{"compound": "MgIr/amorphous HfSiO4 interface", "method": "ML-DFT (r2SCAN)", "remark": "a learned potential made the glass; this method failed a lab check", "WF_eff [eV]": 3.81}
{"compound": "crystalline Zr3TaC4/amorphous ZrO2 interface, with 7 O/nm² at the interface", "method": "ML-DFT (r2SCAN)", "remark": "a learned potential made the glass; this method failed a lab check", "WF_eff [eV]": 3.67}
{"compound": "Ru3Zn/amorphous Al2O3 interface", "method": "ML-DFT (r2SCAN)", "remark": "a learned potential made the glass; this method failed a lab check", "WF_eff [eV]": 4.24}
{"compound": "crystalline W3Lu/amorphous HfO2 interface", "method": "ML-DFT (r2SCAN)", "remark": "a learned potential made the glass; this method failed a lab check", "WF_eff [eV]": 3.67}